The numbers that follow are not calculations or measurements: all are machine-learned estimates of what the specified method would give. Some random noise has been added.

We consider a scandium–fluorine defect pair (Sc_i–F_i) in silicon, for which the ML-predicted HSE06 hybrid DFT binding energy of the complex (> 0 is attractive) for neutral pair from neutral constituents is 1.5 eV.
The binding energy E_b (neutral defects, positive = bound) obtained with ML-predicted HSE06 hybrid DFT for the B_Ge–Ca_Ge pair in Ge is 0.7 eV.
System: the Mg_Si–Ni_Si pair in elemental silicon; functional: ML-predicted HSE06 hybrid DFT; binding energy Eb (> 0 is attractive) for neutral pair from neutral constituents: 0.8 eV.
Our ML-predicted HSE06 hybrid DFT estimate of the interstitial trapping energy (energy before capture minus energy after, neutral charge states throughout) for diamond cubic Si (Fd-3m) containing one tungsten atom in an interstitial position attached to a cluster of one Zn substituted next to a vacancy is 2.59 eV.
We report the ML-predicted r2SCAN meta-GGA segregation energy for the Hf$_{3}$Si$_{2}$/Si (111) interface with one zinc atom in an interstitial position (remark: an idealized interface) as about -2.29 eV.
In this work, the solute segregation energy (energy with the dopant at its preferred interface site less that with it in the semiconductor) for a substitutional nitrogen atom at the plane of contact between PdSi (MnP type) and Ge (111) (remark: an idealized interface) at the ML-predicted r2SCAN meta-GGA level is -1.8 eV.
Note on a defect pair of Zn at an interstitial site and N incorporated on the O sublattice in rutile (TiO2): binding energy (positive if they attract) (between neutral defects) with ML-predicted HSE06 hybrid DFT is about 2.5 eV.
